{"compound": "hexagonal RbSmO2", "space_group": "P63/mmc, #194", "method": "ML-r2SCAN meta-GGA", "remark": "4f levels left out", "estimated V(dE_g/dV) [eV]": -0.58}
{"compound": "monoclinic KNa2Ni2O4", "space_group": "P21/c, #14", "method": "ML-r2SCAN+U", "estimated V(dE_g/dV) [eV]": 0.33}
{"compound": "hexagonal RbPrO2", "space_group": "P63/mmc, #194", "method": "ML-r2SCAN meta-GGA", "remark": "4f levels left out", "estimated V(dE_g/dV) [eV]": -0.16}
{"compound": "tetragonal MgBe2ZnTe4", "space_group": "I-4, #82", "method": "ML-r2SCAN+rVV10", "estimated V(dE_g/dV) [eV]": 2.17}
{"compound": "AsSeS", "space_group": "C2", "method": "ML-r2SCAN meta-GGA", "estimated V(dE_g/dV) [eV]": 2.81}
{"compound": "Li2MgF4", "space_group": "Fd-3m", "method": "ML-r2SCAN+rVV10", "estimated V(dE_g/dV) [eV]": -6.11}
{"compound": "rhombohedral Sr2Pt3O8", "space_group": "R-3m, #166", "method": "ML-r2SCAN meta-GGA", "estimated V(dE_g/dV) [eV]": -0.39}
{"compound": "C10H8Ag3ClIn2F4S2", "space_group": "C2/c", "method": "ML-r2SCAN+rVV10", "estimated V(dE_g/dV) [eV]": 0.68}
{"compound": "tetragonal K4TiCu2HgSe6", "space_group": "P42/mcm, #132", "method": "ML-r2SCAN meta-GGA", "estimated V(dE_g/dV) [eV]": -0.91}
{"compound": "orthorhombic In3Ga2Al4As9", "space_group": "Imm2, #44", "method": "ML-r2SCAN meta-GGA", "estimated V(dE_g/dV) [eV]": -6.72}
{"compound": "monoclinic Na2Mg5In2Te4S3", "space_group": "C2/m, #12", "method": "ML-r2SCAN meta-GGA", "estimated V(dE_g/dV) [eV]": 1.37}
{"compound": "orthorhombic TlCrV2O7", "space_group": "Cmmm, #65", "method": "ML-r2SCAN+U", "estimated V(dE_g/dV) [eV]": 1.60}
{"compound": "triclinic Ba4Ca2Cu9O15", "space_group": "P-1, #2", "method": "ML-r2SCAN meta-GGA", "estimated V(dE_g/dV) [eV]": -0.54}
{"compound": "tetragonal Rb3Sc2Br9", "space_group": "P-4n2, #118", "method": "ML-r2SCAN+rVV10", "estimated V(dE_g/dV) [eV]": 0.79}
{"compound": "Cs9AsTe3", "space_group": "Pm-3m", "method": "ML-r2SCAN+rVV10", "estimated V(dE_g/dV) [eV]": -2.01}